At the ML-r2SCAN+rVV10 level, glassy zinc indium gallium silicon oxide (In/(Zn+In+Ga+Si) = 0.32, Ga/(Zn+In+Ga+Si) = 0.15, Si/(Zn+In+Ga+Si) = 0.13) (remark: a learned potential made the glass) shows a formation energy of -1.9 eV/atom.